Properties predicted by machine learning

ML-r2SCAN+rVV10 gives gallium-tellurium glass (22 at.% Ga and 78 at.% Te) (remark: a learned potential made the glass) a formation energy E_f of -0.10 eV atom⁻¹.
ML-r2SCAN+rVV10 gives amorphous Hf53Y36Al11 oxide (remark: a learned potential made the glass) a formation energy E_f of -3.74 eV atom⁻¹.
ML-r2SCAN+rVV10 gives arsenic-antimony-tellurium-selenium glass (34 at.% As, 29 at.% Sb, 30 at.% Te and 7 at.% Se) (remark: a learned potential made the glass) a formation energy E_f of 0.06 eV atom⁻¹.
ML-r2SCAN+rVV10 gives amorphous Mg41Zn36Ga23 oxide (remark: a learned potential made the glass) a formation energy E_f of -2.17 eV atom⁻¹.
ML-r2SCAN+rVV10 predicts that zinc-indium-selenium glass (41 at.% Zn, 12 at.% In and 47 at.% Se) (remark: a learned potential made the glass) has a formation energy E_f of -0.63 eV atom⁻¹.
ML-r2SCAN predicts that glassy cobalt-iron-boron (51 at.% Co, 33 at.% Fe and 16 at.% B) (remark: a learned potential made the glass) has a formation energy E_f of 0.02 eV atom⁻¹.
ML-r2SCAN gives iron-zinc-tellurium glass (55 at.% Fe, 38 at.% Zn and 7 at.% Te) (remark: a learned potential made the glass) a formation energy E_f of 0.13 eV atom⁻¹.
ML-r2SCAN+rVV10 gives Hf33.1Al2.1O55.7N9.1 glass (remark: a learned potential made the glass) a formation energy E_f of -3.41 eV atom⁻¹.
ML-r2SCAN+rVV10 gives silicon-tellurium-sulfur glass (8 at.% Si, 19 at.% Te and 73 at.% S) (remark: a learned potential made the glass) a formation energy E_f of -0.05 eV atom⁻¹.
ML-r2SCAN gives amorphous Fe51Mo25B13Ta11 (remark: a learned potential made the glass) a formation energy E_f of 0.13 eV atom⁻¹.
ML-r2SCAN+rVV10 predicts that In31.7Si4.8Zn3.2O60.3 glass (remark: a learned potential made the glass) has a formation energy E_f of -1.93 eV atom⁻¹.
ML-r2SCAN+rVV10 predicts that amorphous Ta82Hf18 oxynitride with 18% N (remark: a learned potential made the glass) has a formation energy E_f of -2.82 eV atom⁻¹.